Estimated by a model fitted to DFT

Task: estimate the ML-estimated r²SCAN+rVV10 result for cubic Fe(110)/hexagonal Sr(10-11).
Answer: separation work 2.25 J m⁻²

Task: estimate the ML-estimated r²SCAN+rVV10 result for rhombohedral SnSb<sub>2</sub>Te<sub>4</sub>(0001)/cubic Rb<sub>2</sub>Te(111).
Answer: separation work 0.22 J m⁻²

Task: estimate the ML-estimated r²SCAN+rVV10 result for rhombohedral Cs<sub>2</sub>O(0001)/hexagonal Sc<sub>2</sub>O<sub>2</sub>S(0001).
Answer: separation work 0.4 J m⁻²

Q: What does ML-estimated r²SCAN+rVV10 give for half-Heusler LiAlSi(110)/cubic CdSe(110)?
A: The separation work is 1.41 J m⁻².

Task: estimate the ML-estimated r²SCAN+rVV10 result for Pm-3m ZrRu(100) on Fd-3m LaRu2(111).
Answer: separation work 3.21 J m⁻²

Task: estimate the ML-estimated r²SCAN+rVV10 result for TiSi<sub>2</sub>(001) (Fddd)/hexagonal LaSeF(10-10) (remark: this method failed a lab check: work of separation).
Answer: separation work 0.91 J m⁻²

Q: What does ML-estimated r²SCAN+rVV10 give for baddeleyite-structured HfO<sub>2</sub>(001) covered by AgMg(110) (remark: this method failed a lab check: a work of adhesion's change between two substrates)?
A: The ideal work of separation (W<sub>sep</sub>) is 1.19 J m⁻².

Task: estimate the ML-estimated r²SCAN+rVV10 result for orthorhombic Cu<sub>3</sub>Ge(001)/orthorhombic MoGe<sub>2</sub>(100).
Answer: separation work 2.42 J m⁻²

Task: estimate the ML-estimated r²SCAN+rVV10 result for B2 NdZn(100)/cubic TiPtSn(110) (remark: this method failed a lab check: work of separation).
Answer: separation work 2.76 J m⁻²

Task: estimate the ML-estimated r²SCAN+rVV10 result for hexagonal Pt<sub>2</sub>Ge(11-21)/tetragonal InGaSb<sub>2</sub>(100) [zincblende (110)] (remark: this method failed a lab check: work of separation).
Answer: separation work 1.57 J m⁻²

Task: estimate the ML-estimated r²SCAN+rVV10 result for cubic ThN(111)/cubic Nb<sub>3</sub>Sn(111).
Answer: separation work 3.01 J m⁻²

Task: estimate the ML-estimated r²SCAN+rVV10 result for cubic Mo<sub>3</sub>Si(110)/orthorhombic BeSiN<sub>2</sub>(010) (remark: this method failed a lab check: work of separation).
Answer: separation work 2.97 J m⁻²